Machine-learning estimates, not calculations

At the ML-HSE06 level, H_int [-1] in GeO2 (P42/mnm) (rutile) shows a kinetic barrier to long-range diffusion of 0.66 eV. At the estimated HSE06 level, mobile interstitial Mo with charge +1 in zinc-blende GaP shows a hopping barrier for long-range diffusion of 1.17 eV. At the ML-predicted r2SCAN level, Lu_W with a neighbouring V_W in W (Im-3m) (bcc) shows a migration barrier of 2.12 eV. According to ML-estimated r2SCAN, Co in interstitial configuration in the 0 charge state in bixbyite Y2O3 has a rate-limiting migration barrier of 0.8 eV. According to ML-estimated r2SCAN, vacancy-mediated O diffusion in Mo (Im-3m) (bcc, on Mo's site, paired with a vacancy of Mo) has a kinetic barrier to long-range diffusion of 1.31 eV. At the ML-HSE06 level, As on Al moving with a neighbouring V_Al in the -1 charge state in Al2O3 (R-3c) (corundum) shows an energy barrier for diffusion (excluding formation) of 2.55 eV. According to ML-predicted r2SCAN, Si(Zn) diffusing via V(Zn) [0] in zinc-blende ZnS has a migration barrier of 2.11 eV. At the ML-r2SCAN level, Fe interstitial carrying total charge +3 in ZnTe (F-43m) (zinc-blende) shows a migration barrier of 0.8 eV. At the estimated r2SCAN level, Cr migration by the interstitial mechanism in Si (Fd-3m) (diamond-cubic, charge +1) shows a migration barrier of 0.79 eV. At the surrogate r2SCAN level, interstitial W [0] in Cu2O (Pn-3m) (cuprite) shows a migration barrier of 1.3 eV. At the ML-HSE06 level, Ge_int in the 0 charge state in In2O3 (bixbyite) shows a long-range migration barrier of 1.13 eV. At the surrogate r2SCAN level, S substituting C and migrating via a C vacancy [0] in 4H-SiC shows an energy barrier for diffusion (excluding formation) of 3.89 eV. At the estimated r2SCAN level, the +3 state of the Cl_O–V_O complex in rock-salt MgO shows a kinetic barrier to long-range diffusion of 2.28 eV. At the ML-r2SCAN level, interstitial Sb carrying total charge +2 in CdTe (zinc-blende) shows a kinetic barrier to long-range diffusion of 0.79 eV. At the surrogate HSE06 level, Fe_Ge–V_Ge pair [+1] in Ge (diamond-cubic) shows a hopping barrier for long-range diffusion of 0.97 eV. According to estimated HSE06, interstitial Pt with charge +4 in LiTaO3 (rhombohedral) has an energy barrier for diffusion (excluding formation) of 3.3 eV. At the surrogate r2SCAN level, the Mn_Zn-V_Zn pair in the -1 charge state in ZnO (wurtzite) shows a kinetic barrier to long-range diffusion of 1.2 eV. At the ML-estimated r2SCAN level, the +1 state of In interstitial in garnet Y3Al5O12 shows a long-range migration barrier of 0.73 eV. At the estimated r2SCAN level, migration of interstitial silver in AlN (P63mc) (wurtzite, charge +2) shows a rate-limiting migration barrier of 1 eV. At the ML-r2SCAN level, Si_int carrying total charge +4 in rhombohedral LaAlO3 shows a rate-limiting migration barrier of 2.24 eV. According to ML-HSE06, Co_i carrying total charge +2 in anatase TiO2 has a rate-limiting migration barrier of 0.78 eV. At the surrogate HSE06 level, chromium migration by the interstitial mechanism in SnO (P4/nmm) (tetragonal, charge 0) shows an energy barrier for diffusion (excluding formation) of 0.85 eV. At the surrogate r2SCAN level, As on interstitial sites in charge state +2 in ZnSe (zinc-blende) shows a diffusion barrier of 0.65 eV. At the surrogate HSE06 level, diffusing Cu interstitials in the +2 charge state in orthorhombic YF3 shows a migration barrier of 1.4 eV.